GaInPb₂Te₅(010) slab (Cmc2₁) | ML-DFT-r2SCAN | ionization energy: 5.1 eV
V₃Ti₆YLa₃B₂₅ (Cm) | ML-DFT-PBEsol | intrinsic resistivity at 300 K: 17 μΩ·cm
Ni3In (Pm-3m), Ni and In on each other's sites, charge: 0 | ML-DFT-r2SCAN | total energy change on exchanging the positions of two nearby atoms: 1.0 eV
Mg₂Ca₆N (Fm3̄m) | ML-DFT-r2SCAN | formation energy per atom: -0.3 eV atom⁻¹
SiVO3 (P21/c), neutral O vacancy, O-rich | ML-DFT-r2SCAN | energy of formation: 5.7 eV
PbSn0.25Ti0.75O3/KTaO3 on BaZr0.5Ti0.5O3(001) | an ML model of a dielectric-dependent hybrid + SOC (remark: this method failed a lab check) | valence band step from KTaO₃ to PbSn₀.₂₅Ti₀.₇₅O₃: 0.7 eV
Ca₈As₅Cl (I4̄) | ML-DFT-HSE06 | predicted VBM–CBM gap: 2.1 eV
Ta₂Ca₄O₉ (P2₁/c), Sm substituting for Ca, in the growth environment that most promotes this defect | ML-r2SCAN with HSE06 band edges (remark: further charges may be stable) | midgap formation energy: -1.6 eV
La3Si (Cmcm), neutral La vacancy, La-rich | ML-DFT-r2SCAN | energy of formation: 1.4 eV
ScPSe₃S (P1̄), Sc vacancy defect | ML-r2SCAN+rVV10 with HSE06 band edges (remark: further charges may be stable) | ε(0/1+) − E_v: 0.7 eV
amorphous SiO2/HfO2 with an oxide layer of 75% Nb and 25% Ag | ML-DFT-r2SCAN (remark: a learned potential made the glass; this method failed a lab check; the HfO2 is largely crystalline) | ΔVt: -0.44 V
WRb₂O₂F₄ (Ama2) | ML-DFT-r2SCAN | ε_∞: 2.4
amorphous Ta52B27Co21 | ML-DFT-r2SCAN (remark: a learned potential made the glass; the modulus is about 15% above a fully relaxed glass's) | Young's modulus: 216 GPa
AgZn2AlSe4 (I-4), (112) surface | ML-DFT-r2SCAN | surface formation energy: 0.5 J/m²
CdAsP (I2₁2₁2₁) | ML-DFT-HSE06 | ε_∞: 10
In₅ScTe₂O₁₃ (P4₁22) | ML-DFT-r2SCAN | compression modulus: 137 GPa
AlZnMo₄C₂ (P6̄m2) | ML-DFT-r2SCAN | Drude plasma frequency: 4.5 eV
Ca2In3Sn3 (Pmmm) | ML-DFT-r2SCAN | G-modulus: 18 GPa
In0.6875Ga0.3125As/In0.3125Al0.6875As0.1875P0.8125 on InP(001) | ML-HSE06 + SOC (remark: this method failed a lab check) | valence band step from In₀.₃₁₂₅Al₀.₆₈₇₅As₀.₁₈₇₅P₀.₈₁₂₅ to In₀.₆₈₇₅Ga₀.₃₁₂₅As: 0.5 eV
C₁₂H₂₂P₄ (P1̄) | ML-r2SCAN+rVV10 | electron effective mass m*: 2.1 m_e
FeMo2O4 (P21/m) | ML-r2SCAN+U | compression modulus: 152 GPa
IrNi₂CoLa₈ (P2/m) | ML-DFT-r2SCAN | predicted VBM–CBM gap: 0.0 eV
Lu2Ni2O5 (C2/m) | ML-DFT-HSE06 | ε_∞: 4.3
AlAs0.25P0.75/Si0.125Ge0.875 on Si(110) | ML-HSE06 + SOC (remark: this method failed a lab check) | valence band step from Si₀.₁₂₅Ge₀.₈₇₅ to AlAs₀.₂₅P₀.₇₅: -1.6 eV